{"formula": "Ga2AsP(001) contacted by YAu", "xc": "ML-r²SCAN", "interfacial energy per unit area (γ_int) [J m⁻²]": -0.53}
{"formula": "ScAl3 on c-BN(001)", "xc": "ML-r²SCAN", "interfacial energy per unit area (γ_int) [J m⁻²]": 2.48}
{"formula": "InGaAs2(001) contacted by Zr2Si", "xc": "ML-r²SCAN", "interfacial energy per unit area (γ_int) [J m⁻²]": -0.02}
{"formula": "β-Ga2O3(001) contacted by Ni3B", "xc": "ML-r²SCAN", "interfacial energy per unit area (γ_int) [J m⁻²]": 1.92}
{"formula": "MgAg on AlSb(110)", "xc": "ML-r²SCAN", "interfacial energy per unit area (γ_int) [J m⁻²]": 0.48}
{"formula": "BeTe(001) contacted by Sc3RuC4", "xc": "ML-r²SCAN", "interfacial energy per unit area (γ_int) [J m⁻²]": -0.12}
{"formula": "GaP(001) contacted by YS", "xc": "ML-r²SCAN", "interfacial energy per unit area (γ_int) [J m⁻²]": 0.27}
{"formula": "GaN(0001) contacted by ZrOs2", "xc": "ML-r²SCAN", "interfacial energy per unit area (γ_int) [J m⁻²]": 0.40}
{"formula": "Ti2Pd on CdSe(000-1)", "xc": "ML-r²SCAN", "interfacial energy per unit area (γ_int) [J m⁻²]": -0.21}
{"formula": "Ga2AsSb(001) contacted by WGe2", "xc": "ML-r²SCAN", "interfacial energy per unit area (γ_int) [J m⁻²]": 1.20}
{"formula": "diamond(001) contacted by Y5Si3", "xc": "ML-r²SCAN", "interfacial energy per unit area (γ_int) [J m⁻²]": 3.45}
{"formula": "CdTe(110) contacted by RhBi", "xc": "ML-r²SCAN", "interfacial energy per unit area (γ_int) [J m⁻²]": 0.47}
{"formula": "AlAs(110) contacted by Ti2AlN", "xc": "ML-r²SCAN", "interfacial energy per unit area (γ_int) [J m⁻²]": 0.19}
{"formula": "InGaP2(001) contacted by Cr3Si", "xc": "ML-r²SCAN", "interfacial energy per unit area (γ_int) [J m⁻²]": 1.56}
{"formula": "GaN(0001) contacted by PtBi", "xc": "ML-r²SCAN", "interfacial energy per unit area (γ_int) [J m⁻²]": 1.46}
{"formula": "InP(110) contacted by Nb", "xc": "ML-r²SCAN", "interfacial energy per unit area (γ_int) [J m⁻²]": -0.68}
{"formula": "GaSb(001) contacted by InBi", "xc": "ML-r²SCAN", "interfacial energy per unit area (γ_int) [J m⁻²]": 0.31}
{"formula": "Au3Cu on Si(001), with segregated Zn", "xc": "ML-r²SCAN", "interfacial energy per unit area (γ_int) [J m⁻²]": 0.44}
{"formula": "6H-SiC(000-1) contacted by W", "xc": "ML-r²SCAN", "interfacial energy per unit area (γ_int) [J m⁻²]": 2.46}
{"formula": "Au2Ga on GaN(0001)", "xc": "ML-r²SCAN", "interfacial energy per unit area (γ_int) [J m⁻²]": 0.93}
{"formula": "CoSi2 on AlP(001)", "xc": "ML-r²SCAN", "interfacial energy per unit area (γ_int) [J m⁻²]": 1.51}
{"formula": "β-Ga2O3(001) contacted by NbPtSi", "xc": "ML-r²SCAN", "interfacial energy per unit area (γ_int) [J m⁻²]": 1.17}
{"formula": "MoPt2Si3 on O-terminated diamond(110)", "xc": "ML-r²SCAN", "interfacial energy per unit area (γ_int) [J m⁻²]": -2.18}
{"formula": "AlGaSb2(110) contacted by RuB2", "xc": "ML-r²SCAN", "interfacial energy per unit area (γ_int) [J m⁻²]": 1.02}